Estimates, from a fitted model

For each compound: ML-estimated fundamental band gap [eV]; ML-estimated Debye temperature Θ_D [kelvin]; ML-estimated volume per atom [Å³]; ML-estimated formation enthalpy [eV/atom]; ML-estimated point of fusion [K]
Mg3(B25N4)2 | 2.8 1243 7.52 -0.42 2259
In1.96Sm0.04Hf2O7 [Fd-3m] | 4.5 458 12.22 -2.94 2219
Cs3Ca5Al3Ru2F30 | 3.2 338 14.83 -3.50 1093
Y0.99Dy0.01VO4 | 3.8 473 13.30 -3.20 2087
Sb2Se1.6S1.4 | 1.3 188 25.7 -0.27 820
Ga1.1Cu0.63Se2.37 | 1.5 247 22.8 -0.61 1207
Ba2NdTaO6 | 4.4 355 15.78 -3.42 2655
Ge0.1Si0.9O2 | 7.7 551 12.76 -3.02 1374